Surrogate-model predictions

Compound  Case  Theory  Remark  Result
ferroelectric orthorhombic HfO<sub>2</sub>  complex formed by a silicon-on-oxygen substitution and a tantalum-on-hafnium substitution  ML-predicted HSE06  -  binding energy of the complex (> 0 is attractive) for Si<sub>O</sub>[2-] + Ta<sub>Hf</sub>[0] → (Si<sub>O</sub>–Ta<sub>Hf</sub>)[2-] 0.89 eV
α-quartz SiO<sub>2</sub>  complex formed by a silver-on-silicon substitution and a hafnium-on-silicon substitution  ML-estimated HSE06  shallow levels aren't counted  (+/0) charge transition level above the VBM 0.66 eV